Estimates for ideal, clean interfaces

{"compound": "Fm-3m Cs2GeF6(110) on R-3m RbLuSe2(10-14)", "method": "ML-predicted r2SCAN+rVV10", "work of separation per unit area [J m-2]": 0.3}
{"compound": "P4/mmm CoPt(100) on Pnma Ni3B(010)", "method": "ML-predicted r2SCAN+rVV10", "work of separation per unit area [J m-2]": 4.3}